Rb14SbAsSe2S2 (space group C2) | ML-r2SCAN meta-GGA | predicted E_gap with SO coupling 0.6 eV
Ga₃TiO₆ (space group C2/m, No. 12) | ML-r2SCAN+U+rVV10 | dE_g/dP 3 meV/GPa
TeLaFeYO₆ (space group Pc, No. 7) | ML-r2SCAN meta-GGA | asymptotic Curie temperature -99 K
Sr₃Mg₇Al₂ (space group R-3m, No. 166) | ML-r2SCAN meta-GGA | Im ε_inter at ħω = 0.75 eV 65
Zr₂Zn₁₆In (space group R3m, No. 160) | ML-r2SCAN meta-GGA | mass density 7.7 g/cm³
Mg₆Pt₅Cu (space group Cmmm, No. 65) | ML-r2SCAN meta-GGA | reflectance (λ = 633 nm) 68 %
SnSiNP (space group Cc), Si vacancy | ML-r2SCAN with HSE06 band edges (remark: further charges may be stable) | donor ionization energy (+1/0) 1.0 eV
La₂PdSi₃ (space group Imm2, No. 44) | ML-r2SCAN meta-GGA | average interband dielectric loss factor ε″ over the 800–2500 nm band 25
Ba₂ZrW₃O₁₂ (space group Pbam, No. 55) | ML-r2SCAN meta-GGA | Debye temperature (ΘD) 418 K
Ca₅Al₂Ti₃O₁₄ (space group C2/c, No. 15) | ML-r2SCAN meta-GGA | C33 326 GPa
Ba₂MgP₂ (space group Cmc2₁, No. 36) | ML-r2SCAN+rVV10 and r2SCAN | maximum longitudinal piezoelectric coefficient d33* 10 pC/N
Cr₁₈Co₁₅Sn₄Ge₂ (space group Pmc2₁, No. 26) | ML-r2SCAN meta-GGA | Poisson's ratio σ 0.23
Y₅Rh₄Ge₁₀ (space group P4/mbm, No. 127) | ML-r2SCAN meta-GGA | C11 188 GPa
Lu₃AsO₇ (space group C222₁, No. 20) | ML-r2SCAN meta-GGA | sum of infrared (IR) band intensities 8864 km/mol
Y₂PaRh₂ (space group C2/c, No. 15) | ML-r2SCAN meta-GGA | mass density 8.7 g/cm³
Ta₉Ti₃As₂C₆S₄ (space group P3m1, No. 156) | ML-r2SCAN meta-GGA | ρλ product along the least favorable axis 89 ×10⁻¹⁶ Ω m²